Q: What does ML-r2SCAN with HSE06 band edges give for an AuPb2 contact on β-Ga2O3(-201) (remark: this method failed a lab check)?
A: The φBn is 0.55 eV.

Q: What does ML-r²SCAN give for a single Sc ↔ Sb site swap in hexagonal Cr2Sc3SbO12 (P-62c) (charge: 0)?
A: The swap energy ΔE_swap for two nearby atoms is 0.81 eV.

Q: What does ML-r2SCAN and r2SCAN+rVV10 give for triclinic Ra2P2S6 (P1)?
A: The ε(0) is 8.6.

Task: estimate the ML-r²SCAN result for a WGe2 contact on InGaAs2(110).
Answer: areal energy density of the interface 1.21 J/m2

Q: What does ML-r²SCAN give for Te dissolved in Mo at 800 K?
A: The ΔG_seg (bulk → GB) is -1.32 eV.

Q: What does ML-r2SCAN+rVV10 with HSE06 band edges give for Fm-3m TiC(100) on F-43m GaN(110) (remark: this method failed a lab check)?
A: The φBn is 1.02 eV.

Q: What does ML-r2SCAN+rVV10 give for monoclinic KRbPoSe4 (Cm)?
A: The bulk modulus is 18.6 GPa.

Task: estimate the ML-r²SCAN result for a neutral Zr vacancy in tetragonal HgRh2Zr2 (P4/mbm) (Zr-rich).
Answer: E_f 3.37 eV

Q: What does ML-HSE06 + SOC give for InAs/In0.6875Al0.3125As on InP(001) (remark: this method failed a lab check)?
A: The conduction-band offset (In0.6875Al0.3125As minus InAs) is 0.44 eV.

Task: estimate the ML-r2SCAN+rVV10 result for monoclinic Hg4Cd2Mg3Te9 (C2/m) (at 300 K).
Answer: lattice thermal conductivity κ_pure of isotopically pure material 0.50 W/(m K)

Q: What does ML-r2SCAN+rVV10 with HSE06 band edges give for a Br dopant on a Se site in monoclinic InZrRb4GeSe9 (C2) (in the growth that favours it most) (remark: further charges may be stable)?
A: The midgap formation energy is 0.70 eV.

Task: estimate the ML-r2SCAN+rVV10 result for AgCrP2Te6 (2L) (remark: this method failed a lab check).
Answer: interfacial work of separation 0.292 J/m2

Task: estimate the ML-r²SCAN result for Ti4W3Al (Pmmm).
Answer: bulk modulus 179 GPa

Task: estimate the ML-r²SCAN result for orthorhombic PtRh5Ta6 (Immm).
Answer: ΔHf -0.55 eV atom⁻¹

Task: estimate the ML-r²SCAN result for a (211)-oriented orthorhombic Co4AcSi2 surface (Pnnm).
Answer: surface energy σ 1.52 J/m2

Task: estimate the ML model of the study of adsorption in HSE06+D4 (starting from r2SCAN's structures) result for the (100) surface of Y4CoPd11 (I4/mmm).
Answer: E_ads(H) from HSE06+D4 -0.92 eV